## niobium pentoxide (110) covered by scandium (0001)
ML-r2SCAN+rVV10 results
remark: this method failed a lab check
interface separation energy: 3.9 J/m2

## magnesium tungstate (−111) covered by iridium (111)
ML-r2SCAN+rVV10 results
remark: this method failed a lab check
interface separation energy: 1.0 J/m2

## cobalt monosilicide (001) covered by cobalt (0001)
ML-r2SCAN+rVV10 results
remark: this method failed a lab check
interface separation energy: 3.9 J/m2

## zinc tungstate (010) covered by CuAu (101)
ML-r2SCAN+rVV10 results
remark: this method failed a lab check
interface separation energy: 0.7 J/m2